Learned estimates of DFT results (not calculations)

## BiMg$_2$VO$_6$ (P-1), (010) slab, from the bulk band edges
ML-hybrid DFT (HSE06) results
ionization potential: 7.55 eV